Machine-learning estimates, not calculations

Substitutional Pd on the Si sublattice next to Ti substituting for Si in diamond cubic Si was studied in ML-HSE06, where its complex binding energy for total charge +1 equals 0.52 eV.
The Ag_In-Be_In complex in bixbyite In2O3 (Ia-3) was studied in surrogate HSE06, where its binding energy for Ag_In(-1) + Be_In(-1) → Ag_In–Be_In(-2) equals 0.23 eV.
The S_As-Ti_Ga complex in zinc-blende GaAs was studied in surrogate HSE06 (remark: shallow levels aren't counted), where its +2/+1 charge-state transition energy above the VBM equals 0.12 eV.
A complex of substitutional Sb on the Al sublattice and Zr substituting for Al in α-Al2O3 was studied in ML-HSE06, where its defect-pair binding energy for Sb_Al(-1) + Zr_Al(0) → Sb_Al–Zr_Al(-1) equals 1.77 eV.
Within estimated HSE06, the nearest-neighbour configuration of the N interstitial and La occupying one Hf site in monoclinic HfO2 (remark: shallow levels aren't counted) is found to have a E_C − ε(0/-1) of 2.85 eV.
The first-neighbour pair formed by Si substituting for Zn and Zr on the Zn sublattice in cubic ZnTe was studied in estimated HSE06, where its binding energy when E_F lies at the conduction band's bottom equals 0.26 eV.
Within ML-HSE06, Li on B's site next to Na on B's site in h-BN (P63/mmc) (remark: shallow levels aren't counted) is found to have a transition level above valence band (-2/-3) of 4.08 eV.
The B_Si-W_Hf complex in hafnon, HfSiO4 was studied in ML-predicted HSE06, where its binding energy (positive if they attract) (Fermi level at the valence band's top) equals -0.46 eV.
Within ML-estimated HSE06, the Ti_Al substitutional defect directly beside an interstitial Ni atom in wurtzite AlN (P63mc) is found to have a binding energy of the complex formed via Ti_Al(0) + Ni_i(0) → Ti_Al–Ni_i(0) of 0.56 eV.
Within ML-estimated HSE06, S on the C sublattice in the first coordination shell of Te occupying one C site in C (Fd-3m) is found to have a complex binding energy for total charge +2 of 0.65 eV.
Within ML-HSE06, the N interstitial next to Lu on the Si sublattice in zircon-type ZrSiO4 is found to have a binding energy, neutral complex from neutral partners of 2.57 eV.
Within ML-HSE06, the nearest-neighbour configuration of the Li_i defect and Ba occupying one Si site in α-quartz SiO2 is found to have a fixed-charge binding energy for Ba_Si(0) + Li_i(+1) → Ba_Si–Li_i(+1) of 1.28 eV.
The F_i-Li_i complex in tetragonal SnO was studied in estimated HSE06, where its binding energy (positive if they attract) (F_i(-1) + Li_i(+1) → F_i–Li_i(0)) equals 0.64 eV.
Vacancy-assisted La on C sites (with V_C) in rock-salt TiC was studied in surrogate r2SCAN, where its energy barrier for diffusion (excluding formation) equals 5.32 eV.
Ag substituting for La adjacent to Sr on the La sublattice in hexagonal La2O3 was studied in ML-predicted HSE06, where its binding energy of the -1 complex equals 0.36 eV.
The nearest-neighbour pair of Be at an interstitial site and substitutional B on the Mg site in rock-salt MgO was studied in surrogate HSE06, where its fixed-charge binding energy (q = +1) equals 3.53 eV.
The +2 state of interstitial Ca in HfZrO4 (Pc) (ordered ferroelectric) was studied in ML-estimated HSE06, where its energy barrier for diffusion (excluding formation) equals 2.12 eV.
Within estimated HSE06, Li at an interstitial site as a nearest neighbour of a single C interstitial in rutile SnO2 is found to have a binding energy (positive if they attract) (between neutral defects) of 0.63 eV.
Within ML-predicted HSE06, substitutional Zr on the Sr sublattice beside substitutional Ge on the Ti sublattice in tetragonal SrTiO3 (remark: shallow levels aren't counted) is found to have a ε(+2/+1) referenced to the valence band edge of 3.27 eV.
A Ga atom at an interstitial site beside a Mo atom occupying a Ga site in beta-Ga2O3 (C2/m) was studied in ML-HSE06 (remark: shallow levels aren't counted), where its +4/+3 thermodynamic level below the CBM equals 2.43 eV.
Within ML-HSE06, Sn(Ca) diffusing via V(Ca) [0] in CaF2 (Fm-3m) (fluorite-type) is found to have a migration energy of 2.06 eV.
The 1NN complex of one N atom in place of a host C atom with the Pd_Si substitutional defect in 3C-SiC was studied in ML-predicted HSE06 (remark: shallow levels aren't counted), where its E(0/-1) − E_VBM equals 1.32 eV.
Within ML-HSE06, a vacant Ti site adjacent to interstitial Be in rutile TiO2 is found to have a binding energy for v_Ti(-4) + Be_i(+2) → v_Ti–Be_i(-2) of 1.37 eV.
Migration of interstitial palladium in LiTaO3 (R3c) (rhombohedral, charge 0) was studied in surrogate r2SCAN, where its migration barrier equals 0.69 eV.
Within ML-estimated HSE06, the +4 state of diffusing Hf interstitials in BeO (wurtzite) is found to have a kinetic barrier to long-range diffusion of 2.59 eV.
A complex of a single W atom replacing In and Ta on the Ga sublattice at nearest-neighbour separation in In0.5Ga0.5As, with In and Ga in alternate (001) planes (the real alloy is mostly random) was studied in estimated HSE06, where its binding energy with pair and constituents neutral equals 0.24 eV.
Within estimated HSE06, the Ti_Mo-Co_i complex in 2H-MoS2 (P63/mmc) is found to have a neutral complex dissociation energy of 1.75 eV.
Within surrogate HSE06, Ag on Ge's site next to a vacancy of Si in zinc-blende SiGe (F-43m) (an ordered alloy) is found to have a charge-conserving binding energy for Ag_Ge(0) + v_Si(+1) → Ag_Ge–v_Si(+1) of 1.81 eV.
Within estimated HSE06, the Al_Y substitutional defect immediately neighbouring Ti on the Y sublattice in cubic Y2O3 is found to have a binding energy (attraction positive) for Al_Y(0) + Ti_Y(+1) → Al_Y–Ti_Y(+1) of 0.43 eV.
The Sc_Ga-C_i pair in wurtzite GaN was studied in ML-predicted HSE06 (remark: shallow levels aren't counted), where its transition level above valence band (+2/+1) equals 1.13 eV.
Nb atom at an interstitial site with charge +2 in ZnO (wurtzite) was studied in ML-estimated r2SCAN, where its diffusion barrier equals 0.97 eV.
The first-neighbour pair formed by one Mg atom in place of a host Al atom and one I atom in place of a host O atom in rhombohedral LaAlO3 was studied in estimated HSE06, where its binding energy (positive if they attract) (I_O(+1) + Mg_Al(-1) → I_O–Mg_Al(0)) equals 0.47 eV.